amorphous Ti52In45Zr3 oxide; ML-r²SCAN+rVV10 (remark: a learned potential made the glass); gravimetric density 5.4 g/cm³
a-Fe0.63Si0.14Te0.23; ML-r2SCAN (remark: a learned potential made the glass); gravimetric density 6.7 g/cm³
a-Ge0.42Sb0.07Te0.42Se0.09; ML-r²SCAN+rVV10 (remark: a learned potential made the glass); gravimetric density 5.5 g/cm³
a-Sn0.66Mg0.24Ga0.1O1.71; ML-r²SCAN+rVV10 (remark: a learned potential made the glass); gravimetric density 5.9 g/cm³
amorphous Cu51Y16P24Ta9; ML-r2SCAN (remark: a learned potential made the glass); gravimetric density 7.5 g/cm³
Co0.59W0.13B0.28 metallic glass; ML-r2SCAN (remark: a learned potential made the glass); gravimetric density 10.4 g/cm³
a-Sn0.57Hf0.25In0.18O1.91; ML-r²SCAN+rVV10 (remark: a learned potential made the glass); gravimetric density 7.3 g/cm³
amorphous B46Si36Ca18 oxide; ML-r²SCAN+rVV10 (remark: a learned potential made the glass); gravimetric density 2.3 g/cm³
amorphous Ge43Nb57; ML-r²SCAN+rVV10 (remark: a learned potential made the glass); gravimetric density 7.7 g/cm³
a-Nb0.34Al0.31Ga0.22Te0.13O1.905; ML-r²SCAN+rVV10 (remark: a learned potential made the glass); gravimetric density 4.4 g/cm³
a-Ge0.15Sb0.4S0.45; ML-r²SCAN+rVV10 (remark: a learned potential made the glass); gravimetric density 4.4 g/cm³
amorphous Hf88W12 oxide; ML-r²SCAN+rVV10 (remark: a learned potential made the glass); gravimetric density 8.9 g/cm³
a-Ta0.34Si0.29Zr0.25Al0.12O2.11; ML-r²SCAN+rVV10 (remark: a learned potential made the glass); gravimetric density 5.1 g/cm³
a-La0.71Y0.25Si0.04O1.52; ML-r²SCAN+rVV10 (remark: a learned potential made the glass); gravimetric density 5.9 g/cm³
a-Zn0.53Ta0.47O1.705; ML-r²SCAN+rVV10 (remark: a learned potential made the glass); gravimetric density 7.1 g/cm³
amorphous Zr58Se16Hf16Sr10 oxynitride with 26% N; ML-r²SCAN+rVV10 (remark: a learned potential made the glass); gravimetric density 6.0 g/cm³